{"formula": "a-LuSiScOx (Lu:Si:Sc = 66:25:9)", "xc": "ML-r2SCAN with HSE06's shift", "remark": "a learned potential made the glass; this method failed a lab check", "predicted Tauc gap [eV]": 5.63}
{"formula": "amorphous Sc52Si28Al11Ti9 oxynitride with 25% N", "xc": "ML-DFT-HSE06", "remark": "a learned potential made the glass", "predicted gap with tail states [eV]": 3.71}
{"formula": "a-Ge–Sb–Te–Se (46 at.% Ge, 15 at.% Sb, 19 at.% Te and 20 at.% Se)", "xc": "ML-r2SCAN with HSE06's shift", "remark": "a learned potential made the glass; this method failed a lab check", "predicted Tauc gap [eV]": 0.42}
{"formula": "tin telluride (0 1 0)", "sg": "Cmc2_1", "case": "from the bulk band edges", "xc": "ML-DFT-HSE06", "ionization energy [eV]": 4.45}
{"formula": "SrZn2Ga2", "sg": "I4/mmm", "xc": "ML-DFT-r2SCAN", "bulk modulus [GPa]": 60}
{"formula": "film of HfGe on cadmium selenide (0001)", "xc": "ML-DFT-r2SCAN", "interface energy [J/m²]": -0.15}
{"formula": "PbGa2Br8", "sg": "C2/c", "xc": "ML-r2SCAN+rVV10", "hole mass [m_e]": 4.4}
{"formula": "NiSbF (0 2 1)", "sg": "Pmmn", "xc": "ML-DFT-r2SCAN", "work function [eV]": 4.95}